{"formula": "amorphous Zn63Ge19Hf18 oxide", "xc": "ML-r2SCAN with HSE06's shift", "remark": "a learned potential made the glass; this method failed a lab check", "predicted Tauc gap [eV]": 3.41}
{"formula": "amorphous Ta43W36In21 oxide", "xc": "ML-r2SCAN+rVV10", "remark": "a learned potential made the glass", "Young's modulus [GPa]": 60}
{"formula": "Al0.875Ga0.125P0.125Sb0.875/Ga0.8125In0.1875Sb heterostructure grown on InAs0.625P0.375(001)", "xc": "ML-HSE06+SOC", "remark": "this method failed a lab check", "electron barrier from the first layer into the second [eV]": -0.29}
{"formula": "TaB2 on top of ZnTe(001)", "xc": "ML-DFT-r2SCAN", "interface energy [J/m²]": 1.37}
{"formula": "ScTiS", "sg": "No. 129", "xc": "ML-DFT-r2SCAN", "predicted band gap [eV]": 0.00}
{"formula": "cubic BaSnO3(110) with a tetragonal BaSrTi2O6(110) [perovskite (100)] overlayer", "xc": "ML-r2SCAN+rVV10 with HSE06 band edges", "valence offset (film less substrate) [eV]": 0.48}
{"formula": "In0.1875Ga0.8125Sb/Al0.6875Ga0.3125Sb on InAs(001)", "xc": "ML-HSE06+SOC", "remark": "this method failed a lab check", "hole barrier from the first layer into the second [eV]": 0.37}
{"formula": "melt-quenched amorphous Ti0.44Al0.25Y0.16Si0.15O1.795", "xc": "ML-DFT-HSE06", "remark": "a learned potential made the glass", "predicted gap with tail states [eV]": 4.38}
{"formula": "Ho2Mn2GaC", "sg": "No. 71", "case": "(001) face", "xc": "ML-DFT-r2SCAN", "adsorption energy of H by r2SCAN [eV]": -0.93}
{"formula": "Cs4Be3H10", "sg": "No. 64", "case": "H-site vacancy", "xc": "ML-r2SCAN with HSE06 band edges", "remark": "further charges may be stable", "transition level above valence band (+1/0) [eV]": 3.04}
{"formula": "SrAu", "sg": "No. 63", "case": "(150) face", "xc": "ML-r2SCAN+rVV10", "work function [eV]": 2.70}
{"formula": "Li6FeCoMo3S8", "sg": "No. 7", "case": "temperature: 300", "xc": "ML-DFT-r2SCAN", "mean lattice thermal conductivity with one isotope of each element at 300 K by the Boltzmann equation in r2SCAN [W/(m K)]": 4.2}
{"formula": "Pt4SnSi3", "sg": "No. 6", "xc": "ML-DFT-HSE06", "predicted band gap [eV]": 0.00}
{"formula": "Nd5Ge3C", "sg": "No. 229", "xc": "ML-DFT-r2SCAN", "energy of formation [eV per atom]": -0.69}
{"formula": "V4O", "sg": "No. 64", "case": "(100) face", "xc": "ML-DFT-PBEsol", "work function [eV]": 4.48}
{"formula": "Cmc21 Cs2S3(010) on R-3m RbSmSe2(10-14)", "xc": "ML-r2SCAN+rVV10", "remark": "this method failed a lab check", "work of separation [J/m²]": 0.41}